# Estimates from a network trained on simulations (not simulated directly)

Calculations on ZnFe6Au (space group C2/m, no. 12) with ML-DFT-r2SCAN yield a degree of spin polarization of the current of 81 %. Calculations on IrSrCl6 (space group C2/c, no. 15) with ML-r²SCAN+rVV10 yield a degree of spin polarization of the current of -100 %. With ML-DFT-r2SCAN, we obtain for Co2InTi2Zr4 (space group P-4, no. 81) a degree of spin polarization of the current of 5 %. Calculations on Mg4Ce3La (space group P4/mmm, no. 123) with ML-DFT-r2SCAN yield a degree of spin polarization of the current of -21 %. Calculations on Sn2MnMgY5Sr (space group Cmmm, no. 65) with ML-DFT-r2SCAN yield a degree of spin polarization of the current of 13 %. Calculations on Nb6Fe5Ni (space group Immm) with ML-DFT-r2SCAN yield a degree of spin polarization of the current of 27 %. Calculations on RhNi3Nb3Ta2 (space group Immm, no. 71) with ML-DFT-r2SCAN yield a degree of spin polarization of the current of 0 %. Calculations on Ag4Ni3O8 (space group C2/m) with ML-r²SCAN+U yield a degree of spin polarization of the current of 97 %. Calculations on CoMg2CuN2 (space group Pmmm, no. 47) with ML-DFT-r2SCAN yield a degree of spin polarization of the current of 17 %. Calculations on Co5IrZr6 (space group Cmmm, no. 65) with ML-DFT-r2SCAN yield a degree of spin polarization of the current of 31 %. Calculations on Mo3Ca2Sr4 (space group P-4m2, no. 115) with ML-DFT-r2SCAN yield a degree of spin polarization of the current of -5 %. With ML-DFT-r2SCAN, we obtain for PtPdCoSn (space group I-4m2, no. 119) a degree of spin polarization of the current of 51 %. With ML-DFT-r2SCAN, we obtain for Ru3Cr6Ti2Sc3Zr4 (space group Cmmm, no. 65) a degree of spin polarization of the current of 0 %. Calculations on Mo3Ag3Tc4CN (space group Cm, no. 8) with ML-DFT-r2SCAN yield a degree of spin polarization of the current of 3 %. With ML-DFT-r2SCAN, we obtain for Al9Cr2Ti (space group P4/mmm, no. 123) a degree of spin polarization of the current of -18 %. With ML-DFT-r2SCAN, we obtain for CuSn2TiS6 (space group I4mm) a degree of spin polarization of the current of -5 %. With ML-DFT-r2SCAN, we obtain for Pd5NiNb6 (space group Cmmm, no. 65) a degree of spin polarization of the current of 2 %. With ML-r²SCAN+rVV10, we obtain for AlCuZr5Te2 (space group Cmc21, no. 36) a degree of spin polarization of the current of 11 %. With ML-r²SCAN+rVV10, we obtain for MoV3Te8 (space group Pm, no. 6) a degree of spin polarization of the current of -14 %. Calculations on PdGd2N3 (space group Immm, no. 71) with ML-DFT-r2SCAN yield a degree of spin polarization of the current of -4 %. Calculations on RuMn3Cu3GdO12 (space group R-3, no. 148) with ML-r²SCAN+U yield a degree of spin polarization of the current of 100 %. Calculations on Y5Mo2 (space group Cmcm) with ML-DFT-r2SCAN yield a degree of spin polarization of the current of 1 %. With ML-DFT-r2SCAN, we obtain for MnCoGe2 (space group P4/mmm) a degree of spin polarization of the current of 23 %. With ML-DFT-r2SCAN, we obtain for SbY3Ru (space group P-1) a degree of spin polarization of the current of 6 %.